# Predictions of a model fitted to DFT for real and hypothetical materials (not calculations)

crystal & space group & system & method & remark & result \\
\hline
rhombohedral Y$_{5}$Bi$_{2}$B$_{3}$O$_{15}$ & No. 166 & - & ML-HSE06+D3 & - & estimated band gap 4.0 eV \\
orthorhombic Sr$_{3}$Ni & No. 65 & - & ML-r2SCAN+rVV10 & - & estimated band gap 0.0 eV \\
InSb (110)/tetragonal SnS$_{2}$ (100) heterojunction & - & - & ML-r2SCAN+rVV10 with HSE06 band edges & - & valence offset (film less substrate) 1.8 eV \\
Hg2GeSe4 & Pnma & Hg vacancy, in the growth that favours it most & ML-r2SCAN with HSE06 band edges & further charges may be stable & formation energy with Fermi level in mid gap 1.0 eV \\
monoclinic Ni$_{3}$SnSe$_{2}$S$_{2}$ & No. 5 & (11-1) slab & ML-r2SCAN+rVV10 & - & surface energy 0.6 J/m² \\
orthorhombic Ca$_{7}$ZrN$_{6}$ & No. 72 & - & ML-r²SCAN & - & static permittivity 18 \\
tetragonal FeAl$_{2}$Ge & No. 107 & (116) slab & ML-RPBE & - & adsorption energy of N by RPBE -0.6 eV \\
rhombohedral MgBe$_{5}$N$_{4}$ & No. 160 & - & ML-r²SCAN & - & mean electron mass 0.6 electron masses \\
triclinic C$_{17}$H$_{12}$N$_{2}$O & No. 2 & - & ML-HSE06, on the structure from r2SCAN & - & electronic permittivity in HSE06 3.1 \\
Sc on AlGaN2(0001) & - & - & ML-r2SCAN with HSE06 band edges & this method failed a lab check & electron barrier 1.6 eV \\
Pd3B2 & R-3c & (10-14) surface & ML-r²SCAN & - & work function 4.9 eV \\
AgMg (110) in contact with Li$_{2}$O (111) (antifluorite structure) & - & - & ML-r2SCAN+rVV10 with HSE06 band edges & - & electron barrier 4.7 eV \\
a-Sr$_{0.7}$Si$_{0.3}$O$_{1.3}$/4H-SiC heterojunction & - & - & ML-r2SCAN with hybrid band edges & a learned potential made the glass; this method failed a lab check & electron barrier 0.6 eV \\
Sn(100) on B-ended W2B(001) (CuAl2 structure) & - & - & ML-r2SCAN+rVV10 & this method failed a lab check & work of separation 1.8 J/m² \\
rhombohedral BiCr$_{3}$S$_{2}$ & No. 166 & (01-18) slab & ML-r2SCAN+rVV10 & - & work function 4.2 eV \\
K6Sr3Zr2ZnO11 & I4/mmm & at 300 K & ML-r²SCAN & - & isotopically pure lattice thermal conductivity 2.2 W/(m K) \\
Au (001) in contact with Ta$_{3}$N$_{5}$ (011) (pseudobrookite structure) & - & - & ML-r2SCAN+rVV10 with HSE06 band edges & - & electron barrier 0.3 eV \\
tetragonal Bi$_{2}$O$_{2}$S & No. 139 & (101) slab & ML-r2SCAN+rVV10 & - & surface energy 0.7 J/m² \\
tetragonal Zn$_{2}$SnSiAs$_{4}$ & No. 82 & - & ML-HSE06 & - & estimated band gap 1.4 eV \\
CaSn(PO4)2 & C2/m & - & ML-HSE06 & - & static permittivity 9 \\
monoclinic Cd$_{3}$(PO$_{4}$)$_{2}$ & No. 14 & - & ML-r2SCAN+rVV10 & - & energy of formation -2.1 eV per atom \\
Mg6Te5S & P31m & (21-31) surface & ML-r²SCAN & - & ionization potential 6.0 eV \\
monoclinic InAl$_{4}$As$_{5}$ & No. 5 & - & ML-r²SCAN & without LO-TO splitting & top optical phonon 373 cm⁻¹ \\
monoclinic SbTeP$_{3}$Ru$_{4}$S$_{3}$ & No. 14 & - & ML-r²SCAN & without LO-TO splitting & top optical phonon 457 cm⁻¹ \\